Estimated by a model fitted to DFT

ML-HSE06 predicts that silver in place of one silicon atom paired with interstitial iron in diamond cubic Si (Fd-3m) (remark: shallow levels aren't counted) has a +1/0 level, VBM-referenced of 0.53 eV.
ML-HSE06 predicts that an interstitial Fe atom adjacent to Zr substituting for Al in wurtzite AlN (remark: shallow levels aren't counted) has a +1/0 thermodynamic level (from VBM) of 4.32 eV.
ML-estimated HSE06 predicts that the Li_Hf-W_Hf pair in Hf0.5Zr0.5O2 in hafnia's polar orthorhombic form, with Hf and Zr in alternate (001) planes (remark: shallow levels aren't counted) has an energy of the +2/+1 transition above the valence band top of 0.88 eV.
ML-predicted HSE06 predicts that Mg in place of one Ga atom next to interstitial N in zinc-blende GaAs (remark: shallow levels aren't counted) has an energy of the 0/-1 transition above the valence band top of 0.71 eV.
surrogate HSE06 gives Ga at a site normally held by Sb adjacent to C on the Sb sublattice in zinc-blende GaSb (remark: shallow levels aren't counted) a transition level above valence band (-2/-3) of 0.46 eV.
ML-estimated HSE06 gives an extra, interstitial Be atom beside a Te_O substitution in ferroelectric orthorhombic HfO2 (remark: shallow levels aren't counted) a (0/-2) level measured from the valence band maximum of 5.39 eV.
ML-predicted HSE06 gives an Au_Si substitution paired with a vacant Si site in zinc-blende SiGe (F-43m) (an ordered alloy) (remark: shallow levels aren't counted) a position of the -2/-3 level above the VBM of 1.08 eV.
ML-estimated HSE06 predicts that silicon substituting for tin beside selenium substituting for oxygen in tetragonal rutile SnO2 (remark: shallow levels aren't counted) has a location of ε(+4/+2) above the valence band edge of 0.77 eV.
ML-estimated HSE06 predicts that a chlorine atom at an interstitial site beside a Cu_Zn substitution in zinc-blende ZnSe (F-43m) (remark: shallow levels aren't counted) has a 0/-1 level relative to the VBM of 1.06 eV.
ML-predicted HSE06 gives a Lu atom occupying an Al site beside a K atom occupying an Al site in α-Al2O3 (R-3c) (remark: shallow levels aren't counted) a transition level above valence band (+2/+1) of 0.39 eV.
ML-predicted HSE06 predicts that the gallium vacancy beside substitutional silver on the indium sublattice in InGaZnO4 (P2/m) (an ordered alloy) (remark: shallow levels aren't counted) has a 0/-1 level relative to the VBM of 1.06 eV.
surrogate HSE06 predicts that a nearest-neighbor pair of interstitial O and C at an O site in monoclinic Ga2O3 (remark: shallow levels aren't counted) has a position of the +4/+2 level above the VBM of 1.8 eV.
ML-estimated HSE06 predicts that B at a Si site paired with an extra, interstitial N atom in α-quartz SiO2 (remark: shallow levels aren't counted) has a +1/0 ionization level above the VBM of 2.09 eV.
ML-predicted HSE06 predicts that a complex of F on the C site and the C vacancy in 3C-SiC (remark: shallow levels aren't counted) has a thermodynamic charge transition level (+2/+1) from the valence band of 1.22 eV.
estimated HSE06 predicts that an As atom occupying a N site next to F at a N site in wurtzite GaN (remark: shallow levels aren't counted) has a transition level above valence band (+2/0) of 2.37 eV.
surrogate HSE06 predicts that Ge on In's site next to Li on In's site in bixbyite In2O3 (remark: shallow levels aren't counted) has a transition level above valence band (0/-1) of 0.99 eV.
ML-HSE06 gives substitutional Sc on the B sublattice next to a Cu atom at an interstitial site in bulk hexagonal BN (remark: shallow levels aren't counted) a +1/0 charge-state transition energy above the VBM of 3.71 eV.
estimated HSE06 gives the Be_C-Be_C complex in cubic diamond (C) (remark: shallow levels aren't counted) a E(0/-1) − E_VBM of 1.9 eV.
ML-predicted HSE06 predicts that S on the O sublattice and one F atom in an interstitial position on neighbouring sites in quartz-type GeO2 (remark: shallow levels aren't counted) has a transition level above valence band (+3/+1) of 0.8 eV.
estimated HSE06 gives Ti occupying one W site paired with one Hf atom in place of a host W atom at nearest-neighbour distance in bulk 2H-WSe2 (remark: shallow levels aren't counted) a -2/-3 level relative to the VBM of 1.19 eV.
ML-predicted HSE06 gives the Ag_Ge substitutional defect and the N_Ge substitutional defect side by side in germanium (remark: shallow levels aren't counted) a transition level above valence band (0/-1) of 0.31 eV.
ML-estimated HSE06 predicts that a complex of hafnium replacing a zirconium atom and a nitrogen interstitial in monoclinic ZrO2 (remark: shallow levels aren't counted) has a transition level above valence band (+1/-1) of 2.54 eV.
estimated HSE06 gives Si at a La site beside a Ga atom occupying a La site in hexagonal La2O3 (P-3m1) (remark: shallow levels aren't counted) a ε(-1/-3) above the valence band maximum of 4.76 eV.
surrogate HSE06 predicts that B on Si's site next to K on Si's site in β-Si3N4 (P63/m) (remark: shallow levels aren't counted) has a transition level above valence band (-3/-4) of 3.74 eV.
estimated HSE06 gives a nearest-neighbor pair of a F_i interstitial and a Cl atom at an interstitial site in rutile TiO2 (P42/mnm) (remark: shallow levels aren't counted) a (+1/0) level measured from the valence band maximum of 0.73 eV.
ML-estimated HSE06 gives the Ga_Si-Na_Zr complex in zircon, ZrSiO4 (remark: shallow levels aren't counted) a (-3/-4) level measured from the valence band maximum of 2.25 eV.